Surrogate-model predictions for materials that may not exist (not simulated directly)

Q: What does ML-r2SCAN give for KLi6BiO6 [#166] (at a temperature of 300 K)?
A: The constant-volume heat capacity is 2.87 MJ/(m³ K).

Q: What does ML-r²SCAN+rVV10 give for BaCa5S6 [#12] (at a temperature of 300 K)?
A: The constant-volume heat capacity is 1.56 MJ/(m³ K).

Task: estimate the ML-r2SCAN result for Rb4La7LuP4O24 [C2/c] (at 300 K).
Answer: constant-volume heat capacity 2.09 MJ/(m³ K)

Q: What does ML-r2SCAN give for La2SiO5 [#14] (at a temperature of 300 K)?
A: The constant-volume heat capacity is 2.13 MJ/(m³ K).

Task: estimate the ML-r2SCAN result for Zr2Pt2FSb [#122] (at a temperature of 300 K).
Answer: constant-volume heat capacity 2.06 MJ/(m³ K)

Q: What does ML-r2SCAN give for ordered Cs0.8Rb1.2CdGe [#63] (at a temperature of 300 K)?
A: The constant-volume heat capacity is 1.05 MJ/(m³ K).

Task: estimate the ML-r2SCAN result for SrMgAsF [#129] (at a temperature of 300 K).
Answer: constant-volume heat capacity 1.84 MJ/(m³ K)

Task: estimate the ML-r2SCAN result for CuIn5Se8 [#111] (at a temperature of 300 K).
Answer: constant-volume heat capacity 1.43 MJ/(m³ K)

Task: estimate the ML-r2SCAN result for Sr3AgTbO6 [R-3m] (at 300 K).
Answer: constant-volume heat capacity 2.34 MJ/(m³ K)

Q: What does ML-r²SCAN+rVV10 give for Zn(NH2)Cl [#51] (at a temperature of 300 K)?
A: The constant-volume heat capacity is 1.87 MJ/(m³ K).

Task: estimate the ML-r²SCAN+U result for K2NiPd2O6 [#12] (at a temperature of 300 K).
Answer: constant-volume heat capacity 2.45 MJ/(m³ K)

Q: What does ML-r2SCAN give for Tl2Cu3US5 [Cmcm] (at 300 K)?
A: The constant-volume heat capacity is 1.78 MJ/(m³ K).